Approximate values: calculated results with some random noise added.

For a system consisting of C incorporated on the O sublattice complexed with La incorporated on the Hf sublattice in ferroelectric orthorhombic hafnium oxide (remark: the host may rearrange around C_O–La_Hf(+5); C_O–La_Hf(+5) may not be converged), the approximate DFT-HSE06 transition level below conduction band (+5/+1) is about 3.03 eV.
The entry for N incorporated on the O sublattice complexed with Sc incorporated on the Hf sublattice in HfO₂ (hafnium oxide) (Pca2₁, #29) records the approximate DFT-HSE06 transition level below conduction band (+3/+2) as about 4.36 eV.
We report the approximate DFT-HSE06 transition level below conduction band (+1/0) for a substitutional Ga impurity complexed with C in an interstitial position in Si (silicon) (remark: the host may rearrange around Ga_Si–C_i(+1)) as 1.3 eV.
Using approximate DFT-HSE06, we find that the transition level below conduction band (+2/+1) for a substitutional Au impurity complexed with a substitutional P impurity in Si (silicon) (remark: at or just beyond a band edge in HSE06) is about 1.91 eV.
The approximate DFT-HSE06 data give the transition level below conduction band (0/-1) for Be incorporated on the Si sublattice complexed with P incorporated on the C sublattice in 4H-silicon carbide (P6₃mc, #186) as about 2.30 eV.
For F on S's site next to P on S's site in 2H-MoS2 (P63/mmc), the approximate DFT-HSE06 transition level below conduction band (0/-1) is 0.54 eV.
The approximate DFT-HSE06 result for the transition level below conduction band (+1/0) of Mg incorporated on the Al sublattice in theta-alumina is about 6.2 eV.
Turning to a Ga antisite on the As site complexed with Sn incorporated on the Ga sublattice in GaAs (gallium arsenide) (remark: Ga_As–Sn_Ga(0) can rearrange into a lower defect; Ga_As–Sn_Ga(-1) can rearrange into a lower defect), the approximate DFT-HSE06 transition level below conduction band (0/-1) amounts to about 0.9 eV.
Modelling B incorporated on the Si sublattice complexed with La incorporated on the Hf sublattice in HfSiO₄ (hafnium silicate) (I4₁/amd, #141) with approximate DFT-HSE06, one finds that the transition level below conduction band (0/-1) is 5.7 eV.
Checked the approximate DFT-HSE06 transition level below conduction band (+5/+3) for Nb on Hf's site next to S on O's site in monoclinic HfO2 (P21/c) (remark: a level of Nb_Hf–S_O may be missing) and got about 4.7 eV.
The approximate DFT-HSE06 result for the transition level below conduction band (+1/0) of Be incorporated on the Ga sublattice complexed with Li in an interstitial position in beta-gallium oxide (C2/m, #12) is about 3.86 eV.
